Rough figures, taken from calculations and perturbed at random.

With approximate HSE06 hybrid DFT, the (0/+1) thermodynamic transition level below the conduction band edge for the complex formed by Y at the Ca position and a F self-interstitial in cubic calcium difluoride (CaF₂) (Fm3̄m) is 7.99 eV.
Evaluating the (-1/0) thermodynamic transition level below the conduction band edge for B on N's site next to B on N's site in h-BN (P63/mmc) with approximate HSE06 hybrid DFT gives 1.9 eV.
The approximate HSE06 hybrid DFT value of the (+1/+2) thermodynamic transition level below the conduction band edge for the complex formed by C at the B position and N on the B site in h-boron nitride is 5.2 eV.
In this work, the (-1/0) thermodynamic transition level below the conduction band edge for the complex formed by Si at the B position and a B monovacancy in cubic boron nitride (BN) (F4̄3m) at the approximate HSE06 hybrid DFT level is about 3.57 eV.
The (-3/-1) thermodynamic transition level below the conduction band edge that approximate HSE06 hybrid DFT assigns to Mg on Si's site next to interstitial K in α-quartz SiO2 (P3221) (remark: the host may rearrange around Mg_Si–K_i(-3); Mg_Si–K_i(-3) may not be converged; at or just beyond a band edge in HSE06) is about 0.20 eV.
Density functional theory with approximate HSE06 hybrid DFT puts the (+1/+2) thermodynamic transition level below the conduction band edge for Al on Ga's site next to C on Ga's site in wurtzite GaN (P63mc) at about 3.0 eV.
The approximate HSE06 hybrid DFT data give the (0/+1) thermodynamic transition level below the conduction band edge for the complex formed by substitutional Si and a lattice vacancy in diamond (carbon) as about 5.3 eV.
Note on the complex formed by Cu at the Ga position and Zn at the Ga position in gallium monoarsenide (GaAs): (-1/0) thermodynamic transition level below the conduction band edge with approximate HSE06 hybrid DFT is about 0.8 eV.
What does approximate HSE06 hybrid DFT give for the (-2/0) thermodynamic transition level below the conduction band edge of the complex formed by Sc at the Si position and an interstitial F atom in 4H-carborundum? 1.51 eV.
Within approximate HSE06 hybrid DFT, the (-1/0) thermodynamic transition level below the conduction band edge for W at the Zr position in monoclinic zirconium(IV) oxide (P2₁/c) comes to about 0.9 eV.
Based on approximate HSE06 hybrid DFT, the (+1/+2) thermodynamic transition level below the conduction band edge for the complex formed by Al at the Zr position and an interstitial H atom in monoclinic zirconium(IV) oxide (P2₁/c) (remark: the host may rearrange around Al_Zr–H_i(+2)) is estimated at about 4.9 eV.
The approximate HSE06 hybrid DFT result for the (-1/0) thermodynamic transition level below the conduction band edge of Zn at the In position in cubic diindium trioxide is about 2.30 eV.
For Al on Si's site next to S on O's site in alpha-quartz SiO2 (P3221), the (-1/0) thermodynamic transition level below the conduction band edge at the approximate HSE06 hybrid DFT level of theory is 4.61 eV.
The (0/+2) thermodynamic transition level below the conduction band edge obtained with approximate HSE06 hybrid DFT for Si on In's site next to a vacancy of As in CuAu-I ordered InGaAs2 (P-4m2, an ordered alloy) (remark: the host may rearrange around Si_In–v_As(0)) is -0.35 eV.
Density functional theory with approximate HSE06 hybrid DFT puts the (-2/-1) thermodynamic transition level below the conduction band edge for the complex formed by a B monovacancy and a N monovacancy in hexagonal boron nitride (remark: the host may rearrange around v_B–v_N(-2)) at 1.2 eV.
